Machine-learning estimates, not calculations

According to surrogate hybrid DFT (HSE06), a nearest-neighbor Cr_i–Hf_Zr pair in monoclinic zirconium(IV) oxide (remark: shallow levels aren't counted) has a (0/-1) CTL below the CBM of 0.43 eV.
At the ML-predicted hybrid DFT (HSE06) level, a nearest-neighbor F_i–Se_Si pair in Si (elemental silicon) shows a binding energy for Se_Si[0] + F_i[+1] ⇌ (Se_Si-F_i)[+1] (isolated defects minus complex) of 1.49 eV.
According to surrogate DFT (r2SCAN), diffusion of interstitial gold in InP (indium monophosphide) (q = -1) has a migration barrier of 0.79 eV.
At the ML-predicted hybrid DFT (HSE06) level, a nearest-neighbor P_C–B_C pair in beta-carborundum shows a binding energy for n-type limit, EF = Ec (isolated defects minus complex) of 0.52 eV.
At the ML-estimated hybrid DFT (HSE06) level, a nearest-neighbor Lu_Hf–Fe_Hf pair in monoclinic hafnium(IV) oxide [No. 14] (remark: shallow levels aren't counted) shows a (-2/-3) CTL below the CBM of 2.03 eV.
According to estimated hybrid DFT (HSE06), a nearest-neighbor Si_As–Fe_Ga pair in GaAs (gallium monoarsenide) has a binding energy for Fe_Ga[-1] + Si_As[-1] ⇌ (Fe_Ga-Si_As)[-2] (isolated defects minus complex) of -0.49 eV.
According to surrogate hybrid DFT (HSE06), a nearest-neighbor Na_i–C_i pair in HfSiO4 (hafnium(IV) silicate) [No. 141] (remark: shallow levels aren't counted) has a (+3/+2) CTL above the VBM of 2.43 eV.
At the ML-estimated hybrid DFT (HSE06) level, a nearest-neighbor V_O–Ti_Ce pair in ceria (ceric oxide) [No. 225] (remark: shallow levels aren't counted) shows a (+1/0) CTL below the CBM of 0.49 eV.
According to ML-estimated hybrid DFT (HSE06), a nearest-neighbor V_Sn–S_O pair in tetragonal rutile tin(IV) oxide has a binding energy for S_O[+4] + V_Sn[0] + h⁺ ⇌ (S_O-V_Sn)[+5] (isolated defects minus complex) of 7.88 eV.
According to ML-estimated hybrid DFT (HSE06), In on C's site next to interstitial O in C [Fd-3m] (remark: shallow levels aren't counted) has a (0/-1) CTL above the VBM of 2.34 eV.
According to surrogate hybrid DFT (HSE06), a nearest-neighbor In_Cd–B_Cd pair in CdTe (cadmium(II) telluride) has a binding energy for neutral defects (isolated defects minus complex) of -0.16 eV.
At the estimated DFT (r2SCAN) level, diffusion of interstitial palladium in ZnO (zinc monoxide) (q = +3) shows a migration barrier of 0.93 eV.
According to surrogate hybrid DFT (HSE06), a nearest-neighbor P_Ge–Ca_Ge pair in zinc-blende SiGe (an ordered alloy) has a binding energy for Ca_Ge[0] + P_Ge[+1] ⇌ (Ca_Ge-P_Ge)[+1] (isolated defects minus complex) of 0.54 eV.
At the ML-predicted hybrid DFT (HSE06) level, a nearest-neighbor Cu_i–Co_i pair in sapphire (aluminum(III) oxide) (remark: shallow levels aren't counted) shows a (+4/+3) CTL below the CBM of 5.98 eV.
According to surrogate DFT (r2SCAN), diffusion of interstitial chlorine in bixbyite yttrium sesquioxide [No. 206] (q = +1) has a migration barrier of 1.63 eV.
According to ML-predicted hybrid DFT (HSE06), Hf on Ga's site next to a vacancy of Ga in wurtzite GaN [P63mc] has a binding energy for Hf_Ga[+1] + V_Ga[-2] ⇌ (Hf_Ga-V_Ga)[-1] (isolated defects minus complex) of 1.49 eV.